A fitted model's guesses for materials that may not exist (not simulated directly).

We ran ML-r2SCAN+rVV10 with HSE06 band edges on Sn(100) on Na2O(110) (antifluorite structure) and found that its n-type SBH is 0.52 eV.
We ran ML-r2SCAN+rVV10 with HSE06 band edges on a film of Bi(0001) on LaScO3(001) (orthorhombic perovskite type) and found that its n-type SBH is 3.11 eV.
We ran ML-r2SCAN+rVV10 with HSE06 band edges on a film of Ag(001) on NaF(001) (rock salt type) and found that its n-type SBH is 3.99 eV.
We ran ML-r2SCAN+rVV10 with HSE06 band edges on a film of Zn(0001) on Sr2TiO4(001) (K2NiF4 type) and found that its n-type SBH is 0.60 eV.
When Cu3Au(111) on Ga2O3(11−20) (corundum structure) is calculated with ML-r2SCAN+rVV10 with HSE06 band edges, the n-type SBH is 0.84 eV.
We ran ML-r2SCAN+rVV10 with HSE06 band edges on Ir(001) on Y2O3(110) (bixbyite structure) and found that its n-type SBH is 2.71 eV.
We ran ML-r2SCAN+rVV10 with HSE06 band edges on Ag(001) on Li2O(111) (antifluorite structure) and found that its n-type SBH is 4.77 eV.
We ran ML-r2SCAN+rVV10 with HSE06 band edges on Ag(111) on BaWO4(101) (scheelite structure) and found that its n-type SBH is 2.99 eV.
We ran ML-r2SCAN+rVV10 with HSE06 band edges on a film of Ti(0001) on BeO(11−20) (wurtzite type) and found that its n-type SBH is 4.50 eV.
When a film of Sn(100) on In2O3(110) (bixbyite structure) is calculated with ML-r2SCAN+rVV10 with HSE06 band edges, the n-type SBH is -0.28 eV.
When a film of Pt(111) on BaF2(111) (fluorite type) is calculated with ML-r2SCAN+rVV10 with HSE06 band edges, the n-type SBH is 4.64 eV.
When a film of In(101) on CaSnO3(001) (orthorhombic perovskite type) is calculated with ML-r2SCAN+rVV10 with HSE06 band edges, the n-type SBH is 0.63 eV.
We ran ML-r2SCAN+rVV10 with HSE06 band edges on a film of Tl(0001) on CuAlO2(01−12) (delafossite type) and found that its n-type SBH is 1.22 eV.
We ran ML-r2SCAN+rVV10 with HSE06 band edges on Pb(111) on SrMoO4(001) (scheelite structure) and found that its n-type SBH is 0.86 eV.
We ran ML-r2SCAN+rVV10 with HSE06 band edges on Pb(001) on MgWO4(010) (wolframite structure) and found that its n-type SBH is 0.79 eV.
We ran ML-r2SCAN+rVV10 with HSE06 band edges on Zn(0001) on Al2SiO5(101) (andalusite structure) and found that its n-type SBH is 2.52 eV.
When CuZn(110) on PbF2(111) (fluorite structure) is calculated with ML-r2SCAN+rVV10 with HSE06 band edges, the n-type SBH is 2.26 eV.
We ran ML-r2SCAN+rVV10 with HSE06 band edges on Al(001) on Y2Si2O7(110) (thortveitite structure) and found that its n-type SBH is 1.82 eV.
When a film of La(111) on BaWO4(101) (scheelite type) is calculated with ML-r2SCAN+rVV10 with HSE06 band edges, the n-type SBH is 1.04 eV.
We ran ML-r2SCAN+rVV10 with HSE06 band edges on Rh(111) on La2SiO5(100) (X1 oxyorthosilicate structure) and found that its n-type SBH is 3.17 eV.
We ran ML-r2SCAN+rVV10 with HSE06 band edges on a film of Cu(001) on NaF(001) (rock salt type) and found that its n-type SBH is 3.98 eV.
When a film of Sb(0001) on AlPO4(10−12) (berlinite type) is calculated with ML-r2SCAN+rVV10 with HSE06 band edges, the n-type SBH is 2.64 eV.
We ran ML-r2SCAN+rVV10 with HSE06 band edges on a film of Os(0001) on Ca-terminated CaTiO3(010) (orthorhombic perovskite type) and found that its n-type SBH is 1.15 eV.
We ran ML-r2SCAN+rVV10 with HSE06 band edges on Cd(0001) on ZrO2(001) (baddeleyite structure) and found that its n-type SBH is 0.91 eV.